1. Cd$_{x}$Mg$_{1-x}$Te (x = 0.625)/AlSb heterojunction, (001) orientation, at the in-plane lattice constant of MgTe: ML-HSE06+SOC (remark: this method failed a lab check) barrier height for holes going from Cd$_{0.625}$Mg$_{0.375}$Te to AlSb -0.77 eV
2. MgSe$_{1-x}$Te$_{x}$ (x = 0.5)/MgS$_{0.125}$Se$_{0.4375}$Te$_{0.4375}$ heterojunction, (110) orientation, at the in-plane lattice constant of Hg$_{0.625}$Mg$_{0.375}$Se: ML-HSE06+SOC (remark: this method failed a lab check) barrier height for holes going from MgSe$_{0.5}$Te$_{0.5}$ to MgS$_{0.125}$Se$_{0.4375}$Te$_{0.4375}$ 0.06 eV